a-SiO2 with a crystalline HfAlN2 overlayer | ML-r2SCAN (remark: a learned potential made the glass; this method failed a lab check) | metal gate effective work function 3.4 eV
a-ZrO2 with a La3Mg overlayer, with 2 O/nm² at the interface | ML-r2SCAN (remark: a learned potential made the glass; this method failed a lab check) | metal gate effective work function 3.5 eV